We used a machine-learned model to estimate what the named method would give for every value below; these are not calculations or measurements. Some random noise has been added.

Estimated binding energy (drop in energy from two distant neutral defects to one neutral pair) for a single B interstitial with the Sb_As substitutional defect as its nearest neighbour in zinc-blende BAs (ML-HSE06): 0.7 eV.
For reference, the ML-HSE06 pairing energy (isolated neutral defects minus neutral pair, positive if bound) for Al on the W sublattice paired with an empty S lattice site at nearest-neighbour distance in bulk 2H-WS2 is 1.46 eV.
Applied to the Ga_Mo substitutional defect next to a single Br atom replacing S in MoS2 (P63/mmc) (remark: all defects neutral), ML-HSE06 gives the pair binding energy as 1.56 eV.
In the case of β-Si3N4 in which a vacant N site has captured one Au atom in an interstitial position, the pair binding energy (neutral charge states, negative if unbound) from ML-HSE06 is 4.2 eV.
The value we adopt for the ML-HSE06 defect-pair binding energy (all species neutral, positive for attraction) of the Ru_W substitutional defect adjacent to one W atom in an interstitial position in bulk 2H-WSe2 is about 2.4 eV.
Property: neutral-state binding energy; system: Bi on the O sublattice immediately neighbouring a single Sc interstitial in quartz-type GeO2; ML-HSE06 value: 2.0 eV.
ML-HSE06 | the nearest-neighbour pair of a single Au interstitial and one Te atom in place of a host O atom in Cu2O (Pn-3m) | complex binding energy (sum of the two neutral formation energies minus that of the neutral pair) | 0.7 eV
When a complex of Mg substituting for Ga and Bi on the Sb sublattice at nearest-neighbour separation in zinc-blende GaSb is treated with ML-HSE06, the binding energy (drop in energy from two distant neutral defects to one neutral pair) is about 0.2 eV.
With the ML-HSE06 functional, the binding energy (separated minus paired, all defects neutral) for one Cl atom in an interstitial position paired with Br on the C sublattice at nearest-neighbour distance in 4H-SiC works out to 1.7 eV.
According to ML-HSE06, the binding energy (drop in energy from two distant neutral defects to one neutral pair) for the 1NN complex of Hf at an interstitial site with Sc substituting for Ga in InGaZnO4 (P2/m) equals 0.7 eV.
